Estimates from a network trained on simulations:

The (0001) surface of WCu (R-3m) was studied in ML-RPBE, where its ΔE_CO* (RPBE) equals -1.1 eV.
Within an ML model of the study of adsorption in HSE06 (starting from r2SCAN's structures), the (103) surface of SrCa2GeI2 (F222) is found to have a HSE06-calculated hydrogen adsorption energy ΔE_H of -0.1 eV.
A (210)-oriented surface of Co₂₀Zn₃B₆ (No. 225) was studied in ML-RPBE, where its H adsorption energy (RPBE) equals -0.5 eV.
Within an ML model of the study of adsorption in HSE06 (starting from r2SCAN+rVV10's structures), a (001)-oriented surface of CrCoIr₂ (No. 59) is found to have a CO adsorption energy (HSE06) of -2.1 eV.
A (112̄0)-oriented surface of Sn₅Pd₄S₆I₄ (No. 160) was studied in ML-RPBE, where its N adsorption energy (RPBE) equals 1.6 eV.
Within ML-RPBE, the (312) surface of V2AgIrPt2 (Cm) is found to have a H adsorption energy (RPBE) of -0.5 eV.
Within ML-RPBE, a (001)-oriented surface of Sr₃Cu₄Si₄ (No. 71) is found to have a ΔE_OH* (RPBE) of -1.6 eV.
A (211)-oriented surface of ScMoB₄ (No. 55) was studied in an ML model of the study of adsorption in HSE06+D4 (starting from r2SCAN's structures), where its S adsorption energy (HSE06+D4) equals -2.9 eV.
A (0001)-oriented surface of VMo₂Mg₂C₂ (No. 194) was studied in ML-r2SCAN, where its meta-GGA (r2SCAN) adsorption energy for *H equals -0.4 eV.
Within ML-r2SCAN, a (041)-oriented surface of Zr₂Ru₅In (No. 55) is found to have a DFT-r2SCAN H₂O adsorption energy of -0.9 eV.
A (100)-oriented surface of Zr₂SiAs₃ (No. 115) was studied in an ML model of the study of adsorption in HSE06 (starting from r2SCAN+rVV10's structures), where its HSE06-calculated oxygen adsorption energy ΔE_O equals -1.3 eV.
Within an ML model of the study of adsorption in HSE06 (starting from r2SCAN's structures), a (0001)-oriented surface of As₃Sb₂S₂ (No. 166) is found to have a HSE06-calculated hydrogen adsorption energy ΔE_H of 0.1 eV.